A machine-learned model estimated all of the following values to approximate the stated functional; they are not calculations or measurements. Some random noise has been added.

If estimated hybrid DFT (HSE06) is used for a H atom occupying a P lattice site complexed with an interstitial Cr atom in zinc-blende gallium phosphide, the resulting E$_{bind}$ (energy released on pairing) for neutral defects is 2.7 eV.
The entry for an adsorbed hydrogen atom adjacent to the F_S substitutional defect in WS2 monolayer records the estimated hybrid DFT (HSE06) neutral-pair binding energy (positive when the pair is more stable than its separate neutral parts) as 1.4 eV.
If estimated hybrid DFT (HSE06) is used for the V(Ge)–Pt(Ge) pair in rutile germanium dioxide (P4₂/mnm), the resulting binding energy (neutral pair from neutral constituents, positive = bound) is about 1.5 eV.
The estimated hybrid DFT (HSE06) data give the binding energy for neutral defects (positive means attraction) for a complex of a hydrogen interstitial and a fluorine-for-sulfur substitution in 2H-WS2 (#194) as 0.6 eV.
For Cuᵢ-Hfᵢ in beta-gallium oxide, the estimated hybrid DFT (HSE06) binding energy (neutral pair from neutral constituents, positive = bound) is -0.9 eV.
At the estimated hybrid DFT (HSE06) level, the complex binding energy (neutral defects, positive = bound) for interstitial Sc paired with interstitial vanadium in cubic GaAs is 1.0 eV.
Method: estimated hybrid DFT (HSE06); property: binding energy (positive if they attract) (between neutral defects); structure: a palladium–tungsten defect pair (Pd_Sn–W_Sn) in rutile tin dioxide; value: about 0.7 eV.
Estimated hybrid DFT (HSE06) binding energy of the complex for neutral pair from neutral constituents (positive means attraction) for an interstitial Cl atom paired with an interstitial Na atom in cubic zinc telluride: 1.9 eV.
The estimated hybrid DFT (HSE06) result for the pairing energy (positive if bound) for neutral pair from neutral constituents of a nearest-neighbor Ag_i–Mo_i pair in zincblende AlAs (F-43m) is 0.4 eV.
Next is WS2 monolayer with antimony substituting for S sitting right next to an added palladium atom on top of the layer, where estimated hybrid DFT (HSE06) puts the pairing energy (isolated neutral defects minus neutral pair, positive if bound) at 2.0 eV.
Based on estimated hybrid DFT (HSE06), the association energy (neutral pair from neutral constituents, positive = bound) for a complex of beryllium incorporated on the silicon sublattice and phosphorus incorporated on the silicon sublattice in 3C-carborundum (F-43m, cubic) is estimated at 2.5 eV.
Estimated hybrid DFT (HSE06) puts the pair binding energy (energy of the isolated neutral defects minus that of the neutral pair) for a single carbon atom replacing Se adjacent to lanthanum substituting for Mo in MoSe2 monolayer at 1.4 eV.
With the estimated hybrid DFT (HSE06) functional, the binding energy (positive if they attract) (between neutral defects) for interstitial Al next to interstitial Cu in anatase TiO2 (I41/amd) works out to 0.3 eV.
With estimated hybrid DFT (HSE06), the binding energy of the complex for neutral pair from neutral constituents (positive if bound) for the Se_O-Sn_Si associate in quartz (silicon(IV) oxide) (P3221) is about 1.3 eV.
